Estimates, from a fitted model

Table. ML-estimated band gap [eV].
SnP$_2$F$_{12}$ is 6.67
Cs4Re6S12.94P0.06 is 0.75
BaPbSeF is 1.40
Pr$_2$O$_2$CN$_2$ is 4.05
Cu1.73Ag0.27ZnSnSe4 is 1.00
In$_{1.6}$Te$_3$Ga$_{0.4}$ is 1.05
Sr2FeTeO5 is 2.14
InH$_6$Cl$_{0.6}$Br$_{2.4}$O$_3$ is 4.43
Bi$_{13}$Br$_3$O$_{17}$ is 2.74
Mo$_2$GaTlO$_8$ is 3.70
Ba$_3$In$_2$P$_4$S$_{16}$ is 3.12
SnAl$_4$S$_7$ is 3.38
Cu$_{0.9}$Ga$_{0.1}$InTe$_2$ is 1.03
Ba$_2$MgO$_6$H$_6$ is 5.69
Sb0.96As0.04GaCuS3.5 is 1.70
Sr4BiSbAl is 0.60